These calculated values have been blurred a little, so none is exact

According to approximate HSE06, diffusing Ru interstitials, q = +1 in InP (zinc-blende, unpaired electrons: 3) (remark: The search reached its limit of time before it had tried every likely hop, so a lower path is likelier than usual) has an energy barrier for diffusion (excluding formation) (in all three dimensions) of 0.73 eV.